Sr$_3$Ca$_3$TeMoO$_{12}$ (space group P-1)
functional: ML-DD-r2SCANH with spin-orbit coupling
estimated band gap E$_g$: 5.10 eV

HgCdS$_2$ (space group I-42d)
functional: ML-DD-r2SCANH with spin-orbit coupling
estimated band gap E$_g$: 1.36 eV

AgIn2AsSe2 (space group I-4m2)
functional: ML-G0W0 with spin-orbit coupling
estimated band gap E$_g$: 0.40 eV

PdAlV3Se8 (space group Cm)
functional: ML-HSE
estimated band gap E$_g$: 0.14 eV

Na6Ca4TaSbO12 (space group F222)
functional: ML-DD-r2SCANH with spin-orbit coupling
estimated band gap E$_g$: 6.64 eV

V$_4$Tc$_2$Si$_4$S$_{25}$ (space group P-1)
functional: ML-HSE
estimated band gap E$_g$: 1.28 eV

Na$_2$Hf$_5$Mo$_{12}$S$_{20}$ (space group P-42m)
functional: ML-HSE
estimated band gap E$_g$: 0.09 eV

C$_9$H$_9$BrO (space group P2$_1$/c)
functional: ML-HSE
estimated band gap E$_g$: 4.14 eV

K$_3$In$_2$Zn$_2$ (space group C2/m)
functional: ML-HSE
estimated band gap E$_g$: 0.00 eV

Ba8Bi5Cl (space group I-4)
functional: ML-G0W0 with spin-orbit coupling
estimated band gap E$_g$: 1.04 eV

Ag1 Cl3 Ga1 I1 (space group Immm, #71)
functional: ML-HSE
estimated band gap E$_g$: 3.66 eV

AlB5H26N2 (space group P21)
functional: ML-HSE
estimated band gap E$_g$: 7.29 eV

CeHfTi$_6$O$_{16}$ (space group Cm)
functional: ML-HSE
estimated band gap E$_g$: 3.48 eV

C12H19NO3 (space group P1)
functional: ML-HSE
estimated band gap E$_g$: 5.66 eV

palmierite (K$_2$Pb(SO$_4$)$_2$)
functional: ML-HSE
estimated band gap E$_g$: 6.14 eV

MgIn2SiP4 (space group I-42m)
functional: ML-GW (G0W0 from r2SCAN)
estimated band gap E$_g$: 2.49 eV

Ca$_2$SrP$_2$ (space group P-3m1)
functional: ML-HSE
estimated band gap E$_g$: 2.22 eV

LaInAsP$_5$ (space group C2/c)
functional: ML-HSE
estimated band gap E$_g$: 0.72 eV

RbPdPaTe$_3$ (space group Cmcm)
functional: ML-HSE
estimated band gap E$_g$: 1.10 eV

PtAlO2 (space group Cm)
functional: ML-HSE
estimated band gap E$_g$: 0.00 eV

Ge$_{12}$H$_{10}$Rb$_2$O$_6$ (space group P2$_1$/c)
functional: ML-HSE
estimated band gap E$_g$: 2.53 eV

BaAl(PO$_4$)$_2$ (space group P-3m1)
functional: ML-HSE
estimated band gap E$_g$: 0.00 eV

ZnInPTe (space group Pmn21)
functional: ML-HSE
estimated band gap E$_g$: 1.64 eV

CsScCdTe$_3$ (space group Cmcm)
functional: ML-HSE
estimated band gap E$_g$: 1.78 eV

Pr$_3$Sm$_2$H$_5$Br$_6$Cl$_4$O$_5$ (space group P2$_1$/m)
functional: ML-HSE
remark: 4f levels left out
estimated band gap E$_g$: 5.36 eV

Y2ScTe (space group Amm2)
functional: ML-HSE
estimated band gap E$_g$: 0.00 eV

As2 Li1 Rb1 Sn1 (space group C2/c, #15)
functional: ML-GW (G0W0 from r2SCAN)
estimated band gap E$_g$: 1.33 eV

MnFeO$_2$ (space group R3m)
functional: ML-HSE
estimated band gap E$_g$: 1.52 eV

Zn$_3$B$_{14}$Se$_{24}$ (space group I-4m2)
functional: ML-HSE
estimated band gap E$_g$: 2.50 eV

Ca3CdSe4O16 (space group Cc)
functional: ML-HSE
estimated band gap E$_g$: 5.28 eV

C$_9$H$_9$N$_3$O$_6$RbS$_2$Sc (space group P-1)
functional: ML-HSE
estimated band gap E$_g$: 3.91 eV

V$_2$(OH)$_3$Br (space group C2/m)
functional: ML-HSE
estimated band gap E$_g$: 2.81 eV